ML estimates for possibly hypothetical materials (not calculations).

When I on O's site in C9H7NO4Zn (C2/c) is calculated with ML-hybrid DFT (HSE06) (remark: further charges may be stable), the transition level above valence band (+1/0) is 2.95 eV.
We ran ML-DD-RSH-CAM on a H(i) center in lanthanum vanadium oxide (LaVO4) (No. 63) (remark: further charges may be stable) and found that its transition level above valence band (+1/0) is 3.63 eV.
We ran ML-r²SCAN with HSE06 band edges on O on F's site in GaAlF6 (R-3) (remark: further charges may be stable) and found that its transition level above valence band (+1/0) is 1.96 eV.
When a Br(Se) center in Ba2B4Se13 (No. 14) is calculated with ML-DD-RSH-CAM (remark: further charges may be stable), the transition level above valence band (+1/0) is 1.08 eV.